Predictions of a model fitted to DFT for real and hypothetical materials:

| Formula | Symmetry | System | Theory | Remark | Result |
|---|---|---|---|---|---|
| silicon triboride (010)/aluminum phosphide (110) heterojunction | - | - | ML-r2SCAN+rVV10 with HSE06 band edges | - | valence band discontinuity ΔE<sub>v</sub> (positive if higher in SiB<sub>3</sub>) 0.26 eV |
| monolayer ZrS3 on NbS2 | - | - | ML-r2SCAN+rVV10 with HSE06 band edges | this method failed a lab check | electron Schottky barrier 1.46 eV |
| KSmS2 | R-3m | - | ML-r2SCAN and r2SCAN+rVV10 | - | static k value 11.6 |
| MgPtSc<sub>2</sub>O<sub>6</sub> | R-3 | - | ML-HSE06 | - | high-frequency dielectric constant ε<sub>∞</sub> 4.41 |
| Ga<sub>0.4375</sub>Al<sub>0.5625</sub>As/cadmium selenide heterojunction on Ge<sub>0.875</sub>Sn<sub>0.125</sub>(110) | - | - | ML-HSE06 + spin-orbit coupling | this method failed a lab check | valence band discontinuity ΔE<sub>v</sub> (positive if higher in Al<sub>0.5625</sub>Ga<sub>0.4375</sub>As) 0.44 eV |
| Na<sub>4</sub>Mg<sub>2</sub>Si<sub>3</sub>O<sub>10</sub> | Pmm2 | - | ML-r2SCAN | without LO-TO splitting | maximum zone-center phonon frequency (no LO-TO splitting) 1068 cm⁻¹ |
| NaYCr<sub>2</sub>O<sub>8</sub> | I-4m2 | (101) facet | ML-r2SCAN | - | surface energy σ 0.54 J/m² |
| ZrSnW<sub>4</sub>O<sub>16</sub> | Cmcm | - | ML-r2SCAN+U | - | average electron effective mass 0.67 m_e |